Formula  Symmetry  Case  Method  ΔE for site exchange of a nearby atom pair [eV]
orthorhombic FeIr6Ga5  Immm  Ga/Fe site exchange, charge: 0  ML-r²SCAN  0.00
orthorhombic NiB3  Fmmm  Ni/B site exchange, charge: 0  ML-r²SCAN  1.79
rhombohedral Ca6FeCrN6  R3  Cr/N site exchange, charge: 0  ML-r²SCAN  5.55
zinc-blende Sn0.5Si0.5  -  Si/Sn site exchange, charge: 0  ML-r²SCAN  -0.02
tetragonal LaSn3Ir2PdO2  P4  Pd/Sn site exchange, charge: 0  ML-r²SCAN  2.13
monoclinic RaZr2F10  C2/c  Ra/Zr site exchange, charge: 0  ML-r²SCAN  3.28
Al5Ga8Rh5  P4mm  Al and Ga on each other's sites, charge: 0  ML-r²SCAN  -0.11
trigonal VCr3MnSn  P3m1  Sn/V site exchange, charge: 0  ML-r²SCAN  0.37
orthorhombic lanthanum monogermanide  Cmcm  Ge/La site exchange, charge: 0  ML-r²SCAN  4.70
tetragonal La2CuBi4  P-4m2  Bi/Cu site exchange, charge: 0  ML-r²SCAN  2.24
orthorhombic Ba3Nb2Sn2  Immm  Nb/Sn site exchange, charge: 0  ML-r²SCAN  2.08
orthorhombic Rb2FeHfS4  Fddd  Fe/Hf site exchange, charge: 0  ML-r²SCAN+rVV10  1.61
tetragonal PtCu  P4/mmm  Cu/Pt site exchange, charge: 0  ML-r²SCAN  0.40
hexagonal Sr6Zr5Ni3Ge12  P-62m  Ge/Zr site exchange, charge: 0  ML-r²SCAN  2.60
rhombohedral ordered Mg0.5Zn0.5Te  R3m  Zn/Mg site exchange, charge: 0  ML-r²SCAN+rVV10  -0.10
hexagonal HfIn2  P63/mmc  In/Hf site exchange, charge: 0  ML-r²SCAN  1.60
monoclinic TlNdP4O12  P21/c  Tl/P site exchange, charge: 0  ML-r²SCAN  4.18
orthorhombic lanthanum ferrite  Pnma  Fe/La site exchange, charge: 0  ML-r²SCAN  4.03
rhombohedral InGe2Te4  R-3m  Te/Ge site exchange, charge: 0  ML-r²SCAN  1.09
orthorhombic YS3  Cmcm  S/Y site exchange, charge: 0  ML-r²SCAN+rVV10  3.76
tetragonal Na5CoO2S  P4/mmm  S/Co site exchange, charge: 0  ML-r²SCAN  3.01
LiBaMnS3  P21/m  Li and Mn on each other's sites, charge: 0  ML-r²SCAN+rVV10  0.56
tetragonal Th35N36  P4/mmm  Th/N site exchange, charge: 0  ML-r²SCAN  7.08
LiAgRe2O8  I-4  Re and Li on each other's sites, charge: 0  ML-r²SCAN  5.28
hexagonal Ti7Pt3  P63mc  Pt/Ti site exchange, charge: 0  ML-r²SCAN  1.30
monoclinic InY7O12  C2/c  In/Y site exchange, charge: 0  ML-r²SCAN  0.18
cubic Pd2HfSc  Fm-3m  Sc/Pd site exchange, charge: 0  ML-r²SCAN  1.58
tetragonal HfCo2Si2  I4/mmm  Co/Si site exchange, charge: 0  ML-r²SCAN  2.80
monoclinic Ba2PtSi  P21/m  Ba/Si site exchange, charge: 0  ML-r²SCAN  3.28
tetragonal Rb4Na2BeAs2Br14  P4/mmm  Be/Rb site exchange, charge: 0  ML-r²SCAN+rVV10  2.83
trigonal K2NbF6  P-31m  K/Nb site exchange, charge: 0  ML-r²SCAN  4.41
orthorhombic Ba2NbN3  Cmce  Ba/Nb site exchange, charge: 0  ML-r²SCAN  4.61